tetragonal La8Sr [I4/mmm], (112)-oriented surface
functional: ML-DFT (r2SCAN)
γ_surf: 0.7 J/m^2

triclinic Sr2FeIrN6 [P-1], (100)-oriented surface
functional: ML-DFT (r2SCAN)
γ_surf: 0.6 J/m^2

trigonal YGe2 [P-3m1], (11-22)-oriented surface
functional: ML-DFT (r2SCAN)
γ_surf: 0.6 J/m^2

HfMnGe [P4/nmm], (001) surface
functional: ML-DFT (r2SCAN)
γ_surf: 1.9 J/m^2

tetragonal ZnSiBi2 [I-42d], (112)-oriented surface
functional: ML-r²SCAN+rVV10
γ_surf: 0.6 J/m^2

cubic Ta2Ga3Sn [Pn-3m], (111)-oriented surface
functional: ML-DFT (r2SCAN)
γ_surf: 1.0 J/m^2

orthorhombic Mg3CuAsSe [Imm2], (011)-oriented surface
functional: ML-r²SCAN+rVV10
γ_surf: 0.7 J/m^2

tetragonal Rh2NbGe [I4/mmm], (001)-oriented surface
functional: ML-DFT (r2SCAN)
γ_surf: 1.8 J/m^2

rhombohedral BaYO2 [R-3m], (10-11)-oriented surface
functional: ML-r²SCAN+rVV10
γ_surf: 0.9 J/m^2

Sr2MgMoO6 [P21/c], (110) surface
functional: ML-DFT (r2SCAN)
γ_surf: 1.2 J/m^2

tetragonal FeRh5Pt4 [P4/mmm], (102)-oriented surface
functional: ML-DFT (r2SCAN)
γ_surf: 2.1 J/m^2

tetragonal Ni19Sb3Au2Se12 [P4/mmm], (112)-oriented surface
functional: ML-DFT (r2SCAN)
γ_surf: 0.6 J/m^2

monoclinic Gd24In7BO48 [Cm], (010)-oriented surface
functional: ML-DFT (r2SCAN)
γ_surf: 1.3 J/m^2

Li4Al3Ge8SbSe16 [P-1], (01-1) surface
functional: ML-r²SCAN+rVV10
γ_surf: 0.3 J/m^2

trigonal HgS [P-3m1], (0001)-oriented surface
functional: ML-r²SCAN+rVV10
γ_surf: 0.2 J/m^2

TlCa2TaO6 [P21/c], (011) surface
functional: ML-DFT (r2SCAN)
γ_surf: 1.1 J/m^2